| crystal | space group | system | method | remark | result |
|---|---|---|---|---|---|
| cubic Pt(111)/monoclinic Zn2V2O7(021) Schottky contact | - | - | ML-r²SCAN+rVV10 with HSE06 band edges | this method failed a lab check | electron barrier height 0.71 eV |
| rubidium vanadium selenide Rb2VSe3 | Cmcm | neutral vanadium vacancy defect (Va(V)), under vanadium-rich conditions | ML-DFT-r2SCAN | - | defect formation energy 3.70 eV |
| a-SiO2/terbium oxide/a-HfO2 heterostructure | - | - | ML-DFT-r2SCAN | a learned potential made the glass; this method failed a lab check; the HfO2 is largely crystalline | ΔVth -0.410 V |
| MgBe13Te14 | P3 | Te migration by the interstitial mechanism, path: the easiest | ML-r²SCAN+rVV10 on a learned potential's paths | - | migration energy barrier 0.22 eV |